compound  symmetry  method  electron effective mass [m0]
Ca4O16S3Te  R-3  ML-DFT (r2SCAN)  5.5
F6FeMoRb  C2/c  ML-r2SCAN+U  7.3
CaO12Sr4Te2Zn  Cc  ML-r2SCAN, without spin-orbit coupling, over all directions  0.45
C8H26Zn4Ag2  P-1  ML-r2SCAN+rVV10  0.85
Cs2P2Rb2Zn  R-3m  ML-r2SCAN+rVV10  0.32
Bi3Mn2O6Cl  P2/c  ML-r2SCAN+U  0.59
silver thioarsenate  Pmn2_1  ML-DFT (r2SCAN)  0.202
As4FrIO6  P6/mmm  ML-r2SCAN+rVV10  0.47
Ba3TiSn2O9  P-3m1  ML-r2SCAN+U  0.70
C6Rb3B3F9K3  P-1  ML-r2SCAN+rVV10  2.12
GeIBr  P-3m1  ML-r2SCAN, without spin-orbit coupling  0.37
BaBr4Mn  I4_1/amd  ML-r2SCAN+U+rVV10  1.61
CsK3S2  P21/c  ML-r2SCAN+rVV10  0.36
Ba4Cu2La2O9  P-4n2  ML-DFT (r2SCAN)  3.8
NaCe2AgP4O14  Cm  ML-r2SCAN+U  42
ClSbTe  P3m1  ML-r2SCAN+rVV10  0.261